Approximate values: calculated results with some random noise added.

For aluminum substituted for germanium or silicon at the interface of Si0.5Ge0.5 grown on Si(110) (1.19×10¹⁴ per cm²) (remark: the alloy is an ordered stand-in), approximate DFT-r2SCAN gives the ΔE for impurity transfer (bulk Si → bulk Si0.5Ge0.5) as -0.4 eV.
[approximate DFT-HSE06] The pairing energy (positive means attraction) for neutral defects for a substitutional silver impurity at the zinc site next to a substitutional gallium impurity at the zinc site in zinc monoxide is about 1.98 eV.
The approximate DFT-r2SCAN result for the E_seg (relative to bulk Al0.25Ga0.75As) of Zn in place of Al or Ga at the interface of Al0.25Ga0.75As on GaAs(001) (1.56×10¹⁴ per cm²) is 0.0 eV.
If approximate DFT-r2SCAN is used for Be migration by the interstitial mechanism in GaSb (F-43m, zinc-blende, charge +2) (remark: r2SCAN's barrier changed by +0.40 eV from the smaller supercell to the larger, so it may not be converged in the cell's size), the resulting 3D migration energy barrier Em is 0.42 eV.
According to approximate DFT-r2SCAN, the metastable transition level ε(0/−1) measured from the VBM for a substitutional nitrogen impurity at the oxygen site next to a substitutional zirconium impurity at the scandium site in C-type scandium(III) oxide equals 4.03 eV.
What does approximate r2SCAN+rVV10 with HSE06 band edges give for the electron injection barrier of monolayer MoS2 on V(100) (remark: the sheet didn't stay whole; this method failed a lab check: a barrier's change between two contacts, against spectra)? about 1.0 eV.
